## amorphous Nb67C11H15O7 at 2.249 g/cm³
ML-r2SCAN+rVV10 results
remark: a learned potential made the glass
formation energy: -0.24 eV/atom

## melt-quenched amorphous Zn0.65Sn0.28In0.07O1.315
ML-DFT (r2SCAN) results
remark: a learned potential made the glass
static dielectric constant: 14.3

## Y in Ni at 750 K
ML-DFT (r2SCAN) results
free energy of segregation to grain boundaries: -1.68 eV

## tetragonal Ba2GaAl4Ge3 (112) surface [P-4m2, No. 115]
ML-DFT (r2SCAN) results
surface energy: 0.58 J/m2

## F-43m BN(100) on Pm-3m ZrIr3(110)
ML-r2SCAN+rVV10 results
remark: this method failed a lab check
work of separation: 4.35 J/m²

## monoclinic TaOI2 [C2/m, No. 12], fluorine on the oxygen site (FO)
ML-hybrid DFT (HSE06) results
remark: further charges may be stable
transition level above valence band (0/-1): 1.83 eV

## Sc3In2N5 [C2/m]
ML-hybrid DFT (HSE06) results
electronic permittivity: 7.82

## orthorhombic La3Mg4Al4 [Immm, No. 71]
ML-DFT (r2SCAN) results
plasma frequency: 2.48 eV

## LaIn0.25Sc0.75O3/Na0.5K0.5TaO3 heterojunction, pseudomorphic on LaInO3(001)
an ML model of a dielectric-dependent hybrid + SOC results
remark: this method failed a lab check
electron barrier from the first layer into the second: -2.64 eV

## melt-quenched amorphous Cr11P21Si68
ML-DFT (r2SCAN) results
remark: a learned potential made the glass
formation energy: 0.15 eV/atom

## Ag2In2SeS3 [C2], F on Se's site, in the growth that favours it most
ML-r2SCAN+rVV10 with HSE06 band edges results
remark: further charges may be stable
formation energy with Fermi level in mid gap: 1.02 eV

## rhombohedral CaY2SnO6 (11-23) surface [R3, No. 146]
ML-DFT (r2SCAN) results
surface energy: 1.38 J/m2

## ruthenium (0001) deposited on tungsten disilicide (101) (molybdenum disilicide type)
ML-r2SCAN+rVV10 results
remark: this method failed a lab check
work of separation: 4.66 J/m²

## tetragonal niobium oxide phosphate (NbO(PO4)) [P-4m2, No. 115], (001) face, from the bulk band edges
ML-DFT (r2SCAN) results
ionization potential: 9.07 eV

## tetragonal LiGa3As2S2 [P-4m2, No. 115]
ML-DFT (r2SCAN) results
static dielectric constant: 10.3

## melt-quenched amorphous Si0.67H0.2C0.13 (2.579 g/cc)
ML-r2SCAN+rVV10 results
remark: a learned potential made the glass
formation energy: 0.24 eV/atom